# Properties predicted by machine learning for possibly hypothetical materials (not first-principles results)

ordered RbBr₀.₈Cl₀.₂ (I4/mmm, #139) / ML-r2SCAN+rVV10 (remark: without LO-TO splitting) / highest phonon wavenumber at q = 0 (without LO–TO splitting): 150 cm⁻¹